trigonal Sn2CS2 (space group #164) was studied in ML-r2SCAN+rVV10, where its α_V/3 at 300 K equals 12 ×10⁻⁶ K⁻¹.
monoclinic NiMnSi2O6 (space group #14) was studied in ML-DFT (r2SCAN), where its α_V/3 at 300 K equals 8 ×10⁻⁶ K⁻¹.
Within ML-r2SCAN, quasi-harmonic to first order, orthorhombic B3AsO6 (space group #19) is found to have a mean linear thermal expansion coefficient at 300 K from r2SCAN of 19 ×10⁻⁶ K⁻¹.
Within ML-DFT (r2SCAN), cubic Hf3Sc3Ti9N4 (space group #221) is found to have an α_V/3 at 300 K of 7 ×10⁻⁶ K⁻¹.
Y2W2Hg (space group Immm) was studied in ML-r2SCAN, quasi-harmonic to first order, where its mean linear thermal expansion coefficient at 300 K from r2SCAN equals 9 ×10⁻⁶ K⁻¹.
Within ML-r2SCAN, quasi-harmonic to first order, LiNb3O8 (space group P21/c) is found to have a mean linear thermal expansion coefficient at 300 K from r2SCAN of 10 ×10⁻⁶ K⁻¹.
cubic Ca6SnO8 (space group #225) was studied in ML-DFT (r2SCAN), where its α_V/3 at 300 K equals 11 ×10⁻⁶ K⁻¹.
Mg3ZnO4 (space group I-43m) was studied in ML-r2SCAN, quasi-harmonic to first order, where its mean linear thermal expansion coefficient at 300 K from r2SCAN equals 11 ×10⁻⁶ K⁻¹.
Within ML-r2SCAN, quasi-harmonic to first order, trigonal TbReCo (space group #156) is found to have a mean linear thermal expansion coefficient at 300 K from r2SCAN of 8 ×10⁻⁶ K⁻¹.
Zn10Si3Po2O20 (space group C2) was studied in ML-r2SCAN, quasi-harmonic to first order, where its mean linear thermal expansion coefficient at 300 K from r2SCAN equals 4 ×10⁻⁶ K⁻¹.
hexagonal MgAl2 (space group #194) was studied in ML-DFT (r2SCAN), where its α_V/3 at 300 K equals 18 ×10⁻⁶ K⁻¹.
Within ML-r2SCAN, quasi-harmonic to first order, orthorhombic ordered HfGe0.5Si1.5 (space group #38) is found to have a mean linear thermal expansion coefficient at 300 K from r2SCAN of 9 ×10⁻⁶ K⁻¹.
Within ML-r2SCAN, quasi-harmonic to first order, rhombohedral Ba4PtO6 (space group #167) is found to have a mean linear thermal expansion coefficient at 300 K from r2SCAN of 13 ×10⁻⁶ K⁻¹.
Within ML-DFT (r2SCAN), BaAlSi (space group P-6m2) is found to have an α_V/3 at 300 K of 14 ×10⁻⁶ K⁻¹.
Within ML-DFT (r2SCAN), cubic ordered Al0.5Ga0.5Sb0.125As0.4375P0.4375 (space group #216) is found to have an α_V/3 at 300 K of 5 ×10⁻⁶ K⁻¹.
Within ML-DFT (r2SCAN), rhombohedral Y3CTe2 (space group #160) is found to have an α_V/3 at 300 K of 11 ×10⁻⁶ K⁻¹.
rhombohedral Y2In15Ir2 (space group #166) was studied in ML-r2SCAN, quasi-harmonic to first order, where its mean linear thermal expansion coefficient at 300 K from r2SCAN equals 17 ×10⁻⁶ K⁻¹.
tetragonal Y3Ti4Zn4Ni8 (space group #108) was studied in ML-r2SCAN, quasi-harmonic to first order, where its mean linear thermal expansion coefficient at 300 K from r2SCAN equals 11 ×10⁻⁶ K⁻¹.
rhombohedral AgGaO2 (space group #166) was studied in ML-r2SCAN, quasi-harmonic to first order, where its mean linear thermal expansion coefficient at 300 K from r2SCAN equals 8 ×10⁻⁶ K⁻¹.
rhombohedral Ge2Si3As (space group #166) was studied in ML-DFT (r2SCAN), where its α_V/3 at 300 K equals 5 ×10⁻⁶ K⁻¹.
Within ML-r2SCAN+U, triclinic Li5V2As2O11 (space group #2) is found to have an α_V/3 at 300 K of 14 ×10⁻⁶ K⁻¹.
Within ML-r2SCAN+rVV10, rhombohedral Ca2Mg8Sn2Bi7As4 (space group #155) is found to have an α_V/3 at 300 K of 12 ×10⁻⁶ K⁻¹.
Within ML-r2SCAN+rVV10, hexagonal Na3Si6As4P (space group #194) is found to have an α_V/3 at 300 K of 12 ×10⁻⁶ K⁻¹.
Within ML-r2SCAN, quasi-harmonic to first order, TaTi3N4 (space group Cmmm) is found to have a mean linear thermal expansion coefficient at 300 K from r2SCAN of 7 ×10⁻⁶ K⁻¹.
In5Sn3As2N3 (space group Pmc21) was studied in ML-r2SCAN+rVV10, where its α_V/3 at 300 K equals 7 ×10⁻⁶ K⁻¹.
cubic Ca2TiNb9C9 (space group #217) was studied in ML-r2SCAN, quasi-harmonic to first order, where its mean linear thermal expansion coefficient at 300 K from r2SCAN equals 5 ×10⁻⁶ K⁻¹.
Within ML-r2SCAN, quasi-harmonic to first order, RuZr3Re6Pd2 (space group P3m1) is found to have a mean linear thermal expansion coefficient at 300 K from r2SCAN of 6 ×10⁻⁶ K⁻¹.
Within ML-DFT (r2SCAN), orthorhombic Pt3Te (space group #63) is found to have an α_V/3 at 300 K of 11 ×10⁻⁶ K⁻¹.
K3Rb3ReMo2O12 (space group P212121) was studied in ML-DFT (r2SCAN), where its α_V/3 at 300 K equals 22 ×10⁻⁶ K⁻¹.
cubic Ta2Pd (space group #227) was studied in ML-r2SCAN, quasi-harmonic to first order, where its mean linear thermal expansion coefficient at 300 K from r2SCAN equals 7 ×10⁻⁶ K⁻¹.
Mn2V21B6 (space group Fm-3m) was studied in ML-DFT (r2SCAN), where its α_V/3 at 300 K equals 7 ×10⁻⁶ K⁻¹.
orthorhombic RbNiPu2S4 (space group #63) was studied in ML-r2SCAN, quasi-harmonic to first order, where its mean linear thermal expansion coefficient at 300 K from r2SCAN equals 15 ×10⁻⁶ K⁻¹.